Approximate values from a learned model for real and hypothetical materials:

crystal, space group, functional, bulk modulus B [GPa]
dysprosium monoantimonide (DySb), #225, ML-r2SCAN+rVV10, 68